A fitted model's guesses for known or invented materials

compound	symmetry	system	method	remark	result
In₂GeS₄	Pnma	Al dopant on a Ge site (Al_{Ge})	ML-DD-RSH-CAM	further charges may be stable	transition level above valence band (0/-1) 1.36 eV
amorphous As-Se-Sb (34 at.% Se and 28 at.% Sb, balance As)	-	-	ML-r2SCAN with HSE06's shift	a learned potential made the glass; this method failed a lab check	predicted Tauc gap 0.85 eV
YCoSn₂	Immm	-	ML-DFT (PBEsol)	-	bulk modulus 97 GPa
MgSiAs₂	I-42d	B dopant on a Si site (B_{Si})	ML-HSE06 hybrid DFT	further charges may be stable	transition level above valence band (0/-1) 0.13 eV
CaPtCuSi₂(104)	I-4m2	-	ML-RPBE	-	adsorption energy of S by RPBE -1.60 eV
Gd₂UO₆(021)	P-1	-	ML-r2SCAN meta-GGA	-	adsorption energy of H by r2SCAN -0.66 eV
EuBiO3	C2/m	(20-1) surface	ML-r2SCAN meta-GGA	-	surface energy 0.47 J/m²
amorphous In33Ba32Te35	-	-	ML-r2SCAN+rVV10	a learned potential made the glass	Young's modulus 30.2 GPa
MgScCu2	Pmmn	-	ML-r2SCAN meta-GGA	-	shear modulus 35.8 GPa
FeLiO₂(10-14)	R-3m	-	ML-r2SCAN+rVV10	-	ionization potential 4.94 eV
UOCl4	I4/m	-	ML-r2SCAN+rVV10	-	hole mass 4.2 m_e
amorphous B-Nb (28 at.% Nb, balance B)	-	-	ML-r2SCAN meta-GGA	a learned potential made the glass	density 6.28 g/cm³
CuAuAl2Te4	I-4	-	ML-HSE06 hybrid DFT	-	predicted band gap 1.75 eV
Y₂SiO₄Te	Pbcm	-	ML-r2SCAN meta-GGA	-	shear modulus 62 GPa
Na₂AgAlP₂	Ibam	Ag on the Al site (Ag_{Al}), defect formation energy minimized over growth conditions	ML-r2SCAN with HSE06 band edges	further charges may be stable	formation energy with Fermi level in mid gap 0.79 eV
tetragonal thulium oxyiodide (001) on cubic gallium arsenide (111)B, fit 2	-	-	ML-r2SCAN+rVV10	this method failed a lab check	work of separation 0.24 J/m²
amorphous Si₃₃.₂Al₅.₄O₃₅N₂₆.₄	-	-	ML-r2SCAN+rVV10	a learned potential made the glass	formation energy -2.07 eV/atom
ZnMo2O7	P21	Al on Zn's site	ML-HSE06 hybrid DFT	further charges may be stable	transition level above valence band (+1/0) 3.79 eV
junction between strontium zirconate and LaAl₀.₇₅Lu₀.₂₅O₃ grown on CaZrO₃(001)	-	-	an ML model of a dielectric-dependent hybrid + SOC	this method failed a lab check	electron barrier from the first layer into the second 0.79 eV
orthorhombic perovskite potassium niobate (010)/m-LaVO₄(010) heterostructure, fit 2	-	-	ML-r2SCAN+rVV10 with HSE06 band edges	-	valence offset (film less substrate) 0.35 eV
amorphous Zr36As31Si33	-	-	ML-r2SCAN+rVV10	a learned potential made the glass	Young's modulus 104 GPa
junction between In₀.₂₅Ga₀.₇₅As₀.₆₈₇₅Sb₀.₃₁₂₅ and Al₀.₃₁₂₅Ga₀.₆₈₇₅As₀.₉₃₇₅P₀.₀₆₂₅ grown on In₀.₃₇₅Ga₀.₆₂₅As(001)	-	-	ML-HSE06 + SOC	this method failed a lab check	electron barrier from the first layer into the second 0.33 eV
amorphous tin bismuth oxide (Sn₀.₇₃Bi₀.₂₇O₁.₈₆₅)	-	-	ML-r2SCAN+rVV10	a learned potential made the glass	density 7.08 g/cm³
double perovskite Ba₂CaWO₆	Fm-3m	neutral Ca vacancy (V_{Ca}), under calcium-rich conditions	ML-r2SCAN+U	-	defect formation energy 9.24 eV
Er3VON4	I4/mcm	(101) surface	ML-r2SCAN meta-GGA	-	surface energy 1.49 J/m²
SrCu2MnSe4	I-42m	-	ML-HSE06 hybrid DFT	-	predicted band gap 0.00 eV
rhombohedral aluminum fluoride (10-14) on γ-Ca₂GeO₄(010)	-	-	ML-r2SCAN+rVV10	this method failed a lab check	work of separation 1.62 J/m²
cubic lead titanate (110)/orthorhombic calcium sulfate (001) heterostructure	-	-	ML-r2SCAN+rVV10 with HSE06 band edges	-	valence offset (film less substrate) 1.89 eV
LuTi₁₂Pd₉Rh₆	Amm2	-	ML-r2SCAN meta-GGA	-	plasma frequency 2.40 eV
Mo3Rh	Pm-3n	(100) surface	ML-DFT (PBEsol)	-	work function 4.50 eV
AsPO4	Pnma	-	ML-r2SCAN, averaged at 300 K, over all directions	-	mean hole mass 3.3 mₑ
Sr₃P₂	C2/m	O dopant on a P site (O_{P})	an ML model of the study of a defect (r2SCAN+rVV10, against HSE06's band edges)	further charges may be stable	defect's formation energy in mid-gap, under the growth that favours it 1.15 eV